Surrogate-model predictions for real and hypothetical materials

[ML-r2SCAN] MoPtTi2 (P4/mmm), Ti_Pt–Pt_Ti double antisite, charge: 0: ΔE for site exchange of a nearby atom pair = 1.4 eV
[ML-r2SCAN] C2H5Cd2N5O8S2 (P-1), C and Cd on each other's sites, charge: 0: ΔE for site exchange of a nearby atom pair = 3.8 eV
[ML-r2SCAN] GaNi7Si8 (P-1), Ni_Ga–Ga_Ni double antisite, charge: 0: ΔE for site exchange of a nearby atom pair = 1.3 eV
[ML-r2SCAN] trigonal KLiO4S, K_Li–Li_K double antisite, charge: 0: ΔE for site exchange of a nearby atom pair = 2.0 eV
[ML-r2SCAN] La2O3 (P-3m1), La_O–O_La double antisite, charge: 0: ΔE for site exchange of a nearby atom pair = 8.9 eV
[ML-r2SCAN] BaPtP3 (I4mm), Pt and P on each other's sites, charge: 0: ΔE for site exchange of a nearby atom pair = 1.3 eV
[ML-r2SCAN] C4MoTa5 (P4mm), Mo_C–C_Mo double antisite, charge: 0: ΔE for site exchange of a nearby atom pair = 7.5 eV
[ML-r2SCAN] Ca2O7Ta2 (Cmc2_1), Ca_Ta–Ta_Ca double antisite, charge: 0: ΔE for site exchange of a nearby atom pair = 2.7 eV
[ML-r2SCAN] Mg2O4Si (Fd-3m), Mg_Si–Si_Mg double antisite, charge: 0: ΔE for site exchange of a nearby atom pair = 3.4 eV
[ML-r2SCAN] Ho3Ir2Nb9 (Immm), Nb and Ir on each other's sites, charge: 0: ΔE for site exchange of a nearby atom pair = 0.4 eV
[ML-r2SCAN] La3Mg2Al3Tl (Amm2), Mg and Tl on each other's sites, charge: 0: ΔE for site exchange of a nearby atom pair = 0.3 eV
[ML-r2SCAN] B3Ca3La4O15Sc (Cc), Sc_Ca–Ca_Sc double antisite, charge: 0: ΔE for site exchange of a nearby atom pair = 0.8 eV
[ML-r2SCAN] K4O12SrU3 (Im-3m), U_Sr–Sr_U double antisite, charge: 0: ΔE for site exchange of a nearby atom pair = 3.1 eV
[ML-r2SCAN] Al5FeSc (P4/mmm), Al_Sc–Sc_Al double antisite, charge: 0: ΔE for site exchange of a nearby atom pair = 1.9 eV
[ML-r2SCAN] Ge3La8 (P-1), Ge_La–La_Ge double antisite, charge: 0: ΔE for site exchange of a nearby atom pair = 2.2 eV
[ML-r2SCAN+rVV10] EuSbO3 (No. 160), paired Sb-on-Eu and Eu-on-Sb antisites, charge: 0: ΔE for site exchange of a nearby atom pair = 2.0 eV
[ML-r2SCAN] Al5Ga3Nb2Y2Zr2 (P4mm), Al_Ga–Ga_Al double antisite, charge: 0: ΔE for site exchange of a nearby atom pair = 0.1 eV
[ML-r2SCAN] Y3MgAg (Cmcm), Ag and Mg on each other's sites, charge: 0: ΔE for site exchange of a nearby atom pair = 0.0 eV
[ML-r2SCAN] Fe2MoO6 (Cc), Mo and Fe on each other's sites, charge: 0: ΔE for site exchange of a nearby atom pair = 1.8 eV
[ML-r2SCAN] Cr6Ge6Sc (Amm2), Cr_Ge–Ge_Cr double antisite, charge: 0: ΔE for site exchange of a nearby atom pair = 2.0 eV
[ML-r2SCAN] GaPd2Sc2 (I-4m2), Pd_Ga–Ga_Pd double antisite, charge: 0: ΔE for site exchange of a nearby atom pair = 0.8 eV
[ML-r2SCAN+rVV10] At2GeLa2 (P-3m1), At_Ge–Ge_At double antisite, charge: 0: ΔE for site exchange of a nearby atom pair = 1.6 eV
[ML-r2SCAN] AlPd2Rh6Ti3 (Immm), Rh_Ti–Ti_Rh double antisite, charge: 0: ΔE for site exchange of a nearby atom pair = 1.3 eV
[ML-r2SCAN] P4Pt3 (P2_1/c), Pt_P–P_Pt double antisite, charge: 0: ΔE for site exchange of a nearby atom pair = 3.0 eV
[ML-r2SCAN] Ga8Al3 (R-3m), Ga and Al on each other's sites, charge: 0: ΔE for site exchange of a nearby atom pair = 0.0 eV
[ML-r2SCAN+rVV10] ordered Cd0.5Zn0.5O (I-42d), Cd_Zn–Zn_Cd double antisite, charge: 0: ΔE for site exchange of a nearby atom pair = 0.3 eV
[ML-r2SCAN] PSbTiZr (P-3m1), Ti_Zr–Zr_Ti double antisite, charge: 0: ΔE for site exchange of a nearby atom pair = 1.1 eV
[ML-r2SCAN] As2CaLa2NaO2 (P-4m2), Na_Ca–Ca_Na double antisite, charge: 0: ΔE for site exchange of a nearby atom pair = 0.3 eV
[ML-r2SCAN] PRuTi (P-62m), Ru_Ti–Ti_Ru double antisite, charge: 0: ΔE for site exchange of a nearby atom pair = 1.7 eV
[ML-r2SCAN] Bi3La3Th (R3c), Th_La–La_Th double antisite, charge: 0: ΔE for site exchange of a nearby atom pair = 0.1 eV
[ML-r2SCAN] Au2La3Sn2 (Immm), Au_Sn–Sn_Au double antisite, charge: 0: ΔE for site exchange of a nearby atom pair = 0.4 eV
[ML-r2SCAN] As2O4V (P4_2/mbc), paired V-on-As and As-on-V antisites, charge: 0: ΔE for site exchange of a nearby atom pair = 2.7 eV